Learned estimates of DFT results (not first-principles results).

Formula & Space group & Case & Theory & Remark & Result \\
\hline
rhombohedral Tl4Sc3PuS8 & R-3m & - & ML-DFT (r2SCAN) & - & average electron effective mass 6.1 m₀ \\
orthorhombic Mg2BAlO5(010) & Ima2 & - & ML-DFT (r2SCAN) & - & ionisation energy 6.33 eV \\
monoclinic MgMn2Nb2MoO12 & P21/m & - & ML-r²SCAN+U, with HSE06's ε∞ & - & total (electronic + ionic) dielectric constant 20.2 \\
tetragonal CaNi2F6 & I4/mmm & - & ML-r²SCAN+U & - & formation enthalpy -2.89 eV per atom \\
tetragonal Sc2V3Si4 & P41212 & neutral silicon-site vacancy, μ_Si at the Si-rich limit & ML-DFT (r2SCAN) & - & energy of formation 3.16 eV \\
cubic BAl3As4 & P-43m & interstitial arsenic & ML-hybrid DFT (HSE06) & further charges may be stable & transition level ε(+1/0) measured from the VBM 0.77 eV \\
amorphous hafnium lanthanum oxynitride (La/(Hf+La) = 0.27, N/(N+O) = 0.4) & - & - & ML-r²SCAN+rVV10 & a learned potential made the glass & gravimetric density 8.74 g/cc \\
MgIr2 contact to ZnO(10-10) & - & - & ML-DFT (r2SCAN) & - & interfacial energy per unit area (γ_int) 0.24 J/m² \\